Machine-learning estimates, not calculations

ML-r2SCAN predicts that diffusing Sc interstitials in charge state +3 in InP [F-43m] (zinc-blende) has a migration barrier of 1.63 eV. ML-HSE06 predicts that a complex of Li replacing a Sc atom and N at an O site in bixbyite Sc2O3 has a fixed-charge binding energy for Li_Sc(-2) + N_O(+1) → Li_Sc–N_O(-1) of 1.19 eV.